Surrogate-model predictions

Compound, Functional, Remark, Interface separation energy [J/m^2]
Co2B(101) (I4/mcm)/ZnSnAs2(110) (I-42d), ML-predicted r2SCAN+rVV10, this method failed a lab check: work of separation, 2.21
P4/mmm NbIr(110) on P4/nmm LaSF(101), ML-predicted r2SCAN+rVV10, this method failed a lab check: work of separation, 2.24
Ni3Sn4(001) (C2/m)/LaRh2(100) (Fd-3m), ML-predicted r2SCAN+rVV10, -, 2.7
CoSn(20-21) (P6/mmm)/PtIn2(111) (Fm-3m), ML-predicted r2SCAN+rVV10, -, 1.57